{"formula": "amorphous Se oxynitride with 23% N", "xc": "ML-r²SCAN", "remark": "a learned potential made the glass", "predicted E_gap (incl. tail states) [eV]": 2.35}
{"formula": "amorphous 37.8Al2O3-42.5SiO2-19.7Y2O3 (mol%)", "xc": "ML-HSE", "remark": "a learned potential made the glass", "predicted E_gap (incl. tail states) [eV]": 5.54}
{"formula": "a-Si0.85Sc0.15O1.65N0.183", "xc": "ML-r²SCAN", "remark": "a learned potential made the glass", "predicted E_gap (incl. tail states) [eV]": 3.74}
{"formula": "a-Si0.47Sc0.3Al0.23O1.24N0.33", "xc": "ML-HSE", "remark": "a learned potential made the glass", "predicted E_gap (incl. tail states) [eV]": 4.42}
{"formula": "amorphous Si38Sc34Al23Y5 oxynitride with 6% N", "xc": "ML-r²SCAN", "remark": "a learned potential made the glass", "predicted E_gap (incl. tail states) [eV]": 3.79}
{"formula": "amorphous As73Mg23Ti4 oxynitride with 31% N", "xc": "ML-r²SCAN", "remark": "a learned potential made the glass", "predicted E_gap (incl. tail states) [eV]": 2.39}
{"formula": "a-Al0.68Ga0.27Mg0.05O0.865N0.407", "xc": "ML-HSE", "remark": "a learned potential made the glass", "predicted E_gap (incl. tail states) [eV]": 3.61}
{"formula": "a-Si0.75Sc0.25O1.058N0.545", "xc": "ML-HSE", "remark": "a learned potential made the glass", "predicted E_gap (incl. tail states) [eV]": 4.26}
{"formula": "a-Si17Ge9S58Se16", "xc": "ML-HSE", "remark": "a learned potential made the glass", "predicted Eg (without band tails) [eV]": 3.12}
{"formula": "amorphous 33.6Al2O3-48.2SiO2-12.4Y2O3-5.8TiO2 (mol%)", "xc": "ML-r²SCAN", "remark": "a learned potential made the glass", "predicted E_gap (incl. tail states) [eV]": 3.61}
{"formula": "a-Sc0.64Si0.19Al0.17O0.797N0.532", "xc": "ML-r²SCAN", "remark": "a learned potential made the glass", "predicted E_gap (incl. tail states) [eV]": 2.94}
{"formula": "amorphous 57.5La2O3-42.5SiO2 (mol%)", "xc": "ML-r²SCAN", "remark": "a learned potential made the glass", "predicted E_gap (incl. tail states) [eV]": 4.20}
{"formula": "a-Ge13Te18Sb69", "xc": "ML-r²SCAN+D3", "remark": "a learned potential made the glass", "predicted Eg (without band tails) [eV]": 0.96}
{"formula": "amorphous 50.6SiO2-34.5MgO-14.9Sc2O3 (mol%)", "xc": "ML-r²SCAN", "remark": "a learned potential made the glass", "predicted E_gap (incl. tail states) [eV]": 4.30}
{"formula": "a-Al0.45Si0.44Ti0.11O1.08N0.463", "xc": "ML-r²SCAN", "remark": "a learned potential made the glass", "predicted E_gap (incl. tail states) [eV]": 2.18}
{"formula": "amorphous Te27Si12S49Se12", "xc": "ML-HSE", "remark": "a learned potential made the glass", "predicted Eg (without band tails) [eV]": 2.00}
{"formula": "a-Ga19Si11S47Se23", "xc": "ML-HSE", "remark": "a learned potential made the glass", "predicted Eg (without band tails) [eV]": 2.57}
{"formula": "amorphous La68Si32 oxide", "xc": "ML-r²SCAN", "remark": "a learned potential made the glass", "predicted E_gap (incl. tail states) [eV]": 4.29}
{"formula": "amorphous Si53Sc30Al17 oxynitride with 40% N", "xc": "ML-HSE", "remark": "a learned potential made the glass", "predicted E_gap (incl. tail states) [eV]": 4.12}
{"formula": "amorphous 37.9Al2O3-56.6SiO2-5.5TiO2 (mol%)", "xc": "ML-HSE", "remark": "a learned potential made the glass", "predicted E_gap (incl. tail states) [eV]": 4.73}
{"formula": "a-Ge25Ga22S53", "xc": "ML-HSE", "remark": "a learned potential made the glass", "predicted Eg (without band tails) [eV]": 2.41}
{"formula": "a-As43Se44Ga13", "xc": "ML-r²SCAN+D3", "remark": "a learned potential made the glass", "predicted Eg (without band tails) [eV]": 1.53}
{"formula": "a-Ge33As20Se27Te20", "xc": "ML-HSE", "remark": "a learned potential made the glass", "predicted Eg (without band tails) [eV]": 1.57}
{"formula": "a-Sb12Bi8Si15S65", "xc": "ML-r²SCAN+D3", "remark": "a learned potential made the glass", "predicted Eg (without band tails) [eV]": 2.22}
{"formula": "a-Si0.78Ta0.18Y0.04O1.38N0.46", "xc": "ML-HSE", "remark": "a learned potential made the glass", "predicted E_gap (incl. tail states) [eV]": 3.58}
{"formula": "amorphous Si67Y22Ta11 oxide", "xc": "ML-r²SCAN", "remark": "a learned potential made the glass", "predicted E_gap (incl. tail states) [eV]": 4.25}
{"formula": "amorphous 41.6Al2O3-54SiO2-4.4La2O3 (mol%)", "xc": "ML-HSE", "remark": "a learned potential made the glass", "predicted E_gap (incl. tail states) [eV]": 5.55}
{"formula": "a-As47Te48Se5", "xc": "ML-HSE", "remark": "a learned potential made the glass", "predicted Eg (without band tails) [eV]": 1.39}
{"formula": "a-Si0.76Ta0.18Al0.06O1.231N0.553", "xc": "ML-HSE", "remark": "a learned potential made the glass", "predicted E_gap (incl. tail states) [eV]": 3.46}
{"formula": "amorphous 31.8La2O3-48.5SiO2-19.7Ga2O3 (mol%)", "xc": "ML-HSE", "remark": "a learned potential made the glass", "predicted E_gap (incl. tail states) [eV]": 5.35}
{"formula": "a-Ge21Sb9Se70", "xc": "ML-r²SCAN+D3", "remark": "a learned potential made the glass", "predicted Eg (without band tails) [eV]": 1.70}
{"formula": "amorphous 57.9Al2O3-17.5Y2O3-12.3TiO2-12.3SiO2 (mol%)", "xc": "ML-HSE", "remark": "a learned potential made the glass", "predicted E_gap (incl. tail states) [eV]": 4.72}